Task: estimate the ML-r²SCAN result for a (11-23)-oriented Tm3OH surface (R-3, No. 148).
Answer: γ_surf 1.05 J/m^2

Task: estimate the ML-r²SCAN result for a (210)-oriented Ti3ScSb surface (P2_1/m, No. 11).
Answer: γ_surf 1.43 J/m^2

Q: What does ML-r²SCAN give for a (211)-oriented TiGe surface (Pnma, No. 62)?
A: The γ_surf is 1.36 J/m^2.

Q: What does ML-GGA-PBEsol give for a (11-20)-oriented Sr3Al2Cu3Ge4 surface (R3m, No. 160)?
A: The γ_surf is 0.95 J/m^2.